Compound, Symmetry, Theory, Refractive index at 589 nm (along c)
BiRbTeS, R3m, ML-r2SCAN shifted to the HSE06 gap with spin–orbit coupling, 3.45
monazite lanthanum phosphate, -, ML-r2SCAN+rVV10 shifted to the HSE06 gap, 1.78
CsGeSN, Pnnm, ML-r2SCAN shifted to the HSE06 gap, 2.13
GaGeSiP, R3m, ML-r2SCAN shifted to the HSE06 gap, 3.91
C₅H₉N₂O₈Tl, C222₁, ML-r2SCAN+rVV10 shifted to the HSE06 gap, 1.66
UScCa₂S₆, P2₁/c, ML-r2SCAN shifted to the HSE06 gap, 2.65
GeFeSb₄O₁₂, I4/mmm, ML-r2SCAN+U shifted to the HSE06 gap, 2.19
TlKB₂Cl₈, R-3, ML-r2SCAN+rVV10 shifted to the HSE06 gap, 1.77
NaLiZnCl4, Imma, ML-r2SCAN shifted to the HSE06 gap, 1.71
arsenic(III) sulfide (As₂S₃), R-3c, ML-r2SCAN shifted to the HSE06 gap, 2.99
Bi₂Te₂RuPb₂I₈, P3m1, ML-r2SCAN shifted to the HSE06 gap with spin–orbit coupling, 3.53
Sr₂CuGaTe₄, Fmm2, ML-r2SCAN+rVV10 shifted to the HSE06 gap, 3.30
AlLa₂SbO₇, Imma, ML-r2SCAN shifted to the HSE06 gap, 1.99
Bi₂Sr₅Te₂O₆, P-3m1, ML-r2SCAN shifted to the HSE06 gap with spin–orbit coupling, 2.80
MgScFeO4, R3m, ML-r2SCAN shifted to the HSE06 gap, 2.00
ordered Rb₀.₆₂₅K₀.₃₇₅H, R-3m, ML-r2SCAN+rVV10 shifted to the HSE06 gap, 1.67